Neural-network predictions for materials that may not exist:

crystal & symmetry & method & hole mass [m_e] \\
\hline
Ba$_{3}$Sr$_{3}$MoWO$_{12}$ & F$\bar{4}$3m, No. 216 & ML-r²SCAN & 3.5 \\
Sr$_{3}$BZnRuO$_{8}$ & Amm2, No. 38 & ML-r²SCAN & 3.3 \\
Zr$_{13}$MoO$_{23}$ & I23, No. 197 & ML-r²SCAN & 5.1 \\
Cs7SrMg4Ge8 & Pbam & ML-r2SCAN+rVV10 & 2.18 \\
GaFe$_{2}$Sn$_{3}$As$_{3}$O$_{18}$ & P$\bar{1}$, No. 2 & ML-r²SCAN & 4.6 \\
Li$_{2}$MgHfZrN$_{4}$ & P2/c, No. 13 & ML-r²SCAN & 0.73 \\
Ag2ThBr4Cl2 & P-3 & ML-r2SCAN+rVV10 & 2.63 \\
Tl2(HF2)2F & P-1 & ML-r²SCAN & 3.16 \\
VGe$_{2}$Se$_{3}$ & P$\bar{3}$1c, No. 163 & ML-r2SCAN+rVV10 & 1.36 \\
Ga$_{3}$PBr$_{14}$ & P6$_{3}$/m, No. 176 & ML-r2SCAN+rVV10 & 5.5 \\
Rb3Zn2F7 & P-1 & ML-r²SCAN & 5.9 \\
C$_{7}$H$_{7}$MgBrO$_{6}$ & P$\bar{1}$, No. 2 & ML-r2SCAN+rVV10 & 7.4 \\